Compound, Method, Shortest distance across [Å]
cubic SnTe(100) on a triclinic CaGe₂O₅(101̄) substrate, ML-r2SCAN+rVV10, 2.12
P-3m1 NiTe2(0001) on Pnma GdAlO3(110), ML-r2SCAN+rVV10, 2.93
body-centered cubic Ta(111) on an orthorhombic TlAgTe(100) substrate, ML-r2SCAN+rVV10, 2.73
rhombohedral Pd₂₀Te₇(112̄0) on a hexagonal Mg(101̄0) substrate, ML-r2SCAN+rVV10, 2.52
P212121 Ag2SiO3(010) on Fm-3m Ag(110), ML-r2SCAN+rVV10, 2.23
Pnma PdSi(101) on R-3m MgCN2(01-12), ML-r2SCAN+rVV10, 1.92
tetragonal SrHBr(001) on a cubic CoAl₂O₄(110) substrate, ML-r2SCAN+rVV10, 2.50
orthorhombic perovskite BaTiO₃(100) on a monoclinic ScNbO₄(010) substrate, ML-r2SCAN+rVV10, 1.98
monoclinic NbSb₂(101̄) on a rhombohedral Sb(0001) substrate, ML-r2SCAN+rVV10, 3.03
R-3m RbNdO2(10-14) on R-3m RbYS2(11-20), ML-r2SCAN+rVV10, 2.18
"face-centered cubic Al(110) on a cubic SrN₂O₆(110) substrate, fit 2", ML-r2SCAN+rVV10, 1.72
Pmmn Cu3Sn(100) on C2/m CuNbO3(021), ML-r2SCAN+rVV10, 2.04
"orthorhombic Sr₂Nb₂O₇(010) on a cubic Ge(100) substrate, fit 2", ML-r2SCAN+rVV10, 1.99
orthorhombic Y₃Ge₄(001) on a hexagonal Nb₃S₄(101̄0) substrate, ML-r2SCAN+rVV10, 2.55
cubic Mo₃Ga(100) on a monoclinic Al₂O₃(100) substrate, ML-r2SCAN+rVV10, 2.29
orthorhombic MoO₃(100) on a rhombohedral AlF₃(011̄2) substrate, ML-r2SCAN+rVV10, 2.28
I4/mcm FeSn2(110) on Fddd TiGe2(111), ML-r2SCAN+rVV10, 2.45
tetragonal Si₃Ge(112) [diamond structure (110)] on a cubic KZnF₃(100) substrate, ML-r2SCAN+rVV10, 1.64
TiSi₂(001) [Cmcm] on a hexagonal AlN(101̄0) substrate, ML-r2SCAN+rVV10, 1.83
R-3m NaHoS2(10-14) on P63/mmc WS2(0001), ML-r2SCAN+rVV10, 3.28
Pu2C3-type Y₂C₃(100) on a tetragonal InGaP₂(001) [zincblende (100)] substrate, ML-r2SCAN+rVV10, 2.09
"tetragonal Zr₃Ge(110) on a cubic MgAu(111) substrate, fit 3", ML-r2SCAN+rVV10, 2.67
SiO₂(101) [P4₃2₁2] on a cubic ScN(100) substrate, ML-r2SCAN+rVV10, 1.75
antifluorite Na₂O(111) on an α-Li₂O(111) substrate, ML-r2SCAN+rVV10, 2.04
P42/mbc PdSe(110) on Cmc21 WP2(010), ML-r2SCAN+rVV10, 2.26
orthorhombic ZrGe₂(010) on a bcc Cr(110) substrate, ML-r2SCAN+rVV10, 2.52
P-62m Pd2Si(11-21) on Cmcm CsCuO(100), ML-r2SCAN+rVV10, 1.76
α-CaF₂(111) on a L12 TmIn₃(111) substrate, ML-r2SCAN+rVV10, 2.27
cubic BAs(110) on a trigonal TiSe₂(0001) substrate, ML-r2SCAN+rVV10, 2.85
F-43m GaN(100) on Fm-3m YH2(111), ML-r2SCAN+rVV10, 1.78
cubic BAs(111)B on an orthorhombic PbCl₂(001) substrate, ML-r2SCAN+rVV10, 1.92
"Fd-3m YNi2(100) on Fm-3m NbN(100), fit 2", ML-r2SCAN+rVV10, 1.89